* cobalt distannide on diamond (111): ML-r2SCAN with HSE06 band edges (remark: this method failed a lab check) electron barrier height 4.11 eV
* PtBi2 on InGaAs2(001): ML-r2SCAN with HSE06 band edges (remark: this method failed a lab check) electron barrier height 0.08 eV
* triclinic Ba₈Sr₄RhI₃Br₃N₅ in #2: ML-HSE06 predicted bandgap energy 1.71 eV
* orthorhombic Ti₃N₄ in #62, N vacancy hopping, ion charge: -3, path: the easiest: ML-r2SCAN on a learned potential's paths E_mig 1.42 eV